Values estimated by a neural network for materials that may not exist

crystal & symmetry & method & static permittivity \\
\hline
monoclinic Bi3FeIn6Sb14Te36 & Cm & ML-r2SCAN and r2SCAN+rVV10 & 54 \\
monoclinic C2H10F10N2U2 & C2/c & ML-r2SCAN+rVV10 and HSE06 & 8 \\
orthorhombic GeO10Ti4 & Amm2 & ML-r2SCAN+U and HSE06 & 64 \\
Mg3CdTe4 & C2 & ML-r2SCAN and r2SCAN+rVV10 & 8 \\
Ca2MgP2 & Cmc21 & ML-DFT-r2SCAN & 14 \\
monoclinic CoMn2O4Ta & Cm & ML-r2SCAN+U and HSE06 & 20 \\
cubic AlO5OsY & Pn-3 & ML-r2SCAN+U and HSE06 & 18 \\
AgMnAsO4 & P2/c & ML-DFT-r2SCAN & 10 \\
orthorhombic barium tetraborate & Pmn2_1 & ML-r2SCAN0 & 9 \\
Sr35ZnO36 & P3m1 & ML-r2SCAN0 & 14 \\
triclinic BiNbO6Ti & P-1 & ML-DFT-r2SCAN & 52 \\
Rb6Au2ICl3 & C2/m & ML-r2SCAN and r2SCAN+rVV10 & 5.7 \\